Approximate values: calculated results with some random noise added.

Within the approximate HSE06 approximation, the metastable (+/0) CTL below the CBM for a Li interstitial in quartz (silicon(IV) oxide) (P3_221) takes the value about 0.44 eV.
With approximate r2SCAN, the lowest obtained energy ΔE_min at 4.56 Å defect spacing and charge -3, measured from the closest-pair configuration for Zr-site Al next to Zr-site Ca in monoclinic zirconium(IV) oxide (P2_1/c) is about 0.22 eV.
Approximate r2SCAN | Σ9(221) Cu with C_i at GB sites 1 and 3 plus C_Cu at the loose GB site | energy of segregation per defect | about -1.1 eV
Next is Si-site Mg in 4H-carborundum, where approximate HSE06 puts the (0/-) CTL below the CBM at 2.3 eV.
For Pd migration by the vacancy mechanism in CoSi2 (Fm-3m, fluorite-type, on Co's site, paired with a vacancy of Co), approximate r2SCAN gives the migration barrier in all three dimensions as 2.2 eV.
Within approximate r2SCAN, the migration barrier in all three dimensions for Sb_i diffusion in zinc telluride (q = -1) (remark: The final single points moved r2SCAN's barrier by +0.14 eV, so it depends on the k-points, or on which electronic state a run finds) comes to about 0.72 eV.
In this work, the binding energy (Fermi level at the conduction band minimum, positive if bound) for Ga on Zn's site next to Hf on In's site in InGaZnO4 (P2/m, an ordered alloy) at the approximate HSE06 level is 0.0 eV.
[approximate r2SCAN with HSE06 band edges] The Φ_Bn for YGe on GaAs(001) (remark: this method failed its lab check) is about 0.44 eV.
For substitutional Ge next to substitutional O in diamond (carbon), approximate r2SCAN gives the lowest obtained energy ΔE_min at 3.56 Å defect spacing and charge +2, measured from the closest-pair configuration as 2.1 eV.
Next is Al- or Ga-site Fe at the Al0.5Ga0.5As-on-GaAs(001) interface (1.56×10¹⁴ per cm²), where approximate r2SCAN puts the change in the band discontinuities ΔE_v and ΔE_c (Al0.5Ga0.5As minus GaAs) at 0.04 eV.
Within approximate HSE06, the binding energy (neutral pair from neutral constituents, positive if bound) for F on O's site next to a vacancy of Al in rhombohedral LaAlO3 (R-3c) (remark: the host may rearrange around F_O–v_Al(0)) comes to 5.5 eV.
Using approximate r2SCAN+rVV10, we find that the work of separation for AgMg(110) on Al-ended Nb2AlC(0001) is about 2.56 J m⁻².
Within approximate r2SCAN+rVV10, the work of separation for R3m Ga3PO7(11-20) on P-3m1 Tm2O2S(0001) comes to about 2.2 J m⁻².
The (2-/3-) CTL above the VBM that approximate HSE06 assigns to B on Ga's site next to a vacancy of Ga in wurtzite GaN (P63mc) (remark: B_Ga–v_Ga can rearrange into a lower defect) is about 2.26 eV.
The table lists the approximate HSE06 binding energy (neutral pair from neutral constituents, positive if bound) for substitutional C next to a Fe interstitial in elemental silicon as -0.43 eV.
